# Surrogate-model predictions for materials that may not exist (not first-principles results)

crystal; space group; method; transverse sound speed [km/s]
Be4Au3Y; P4/mmm; ML-r²SCAN; 1.9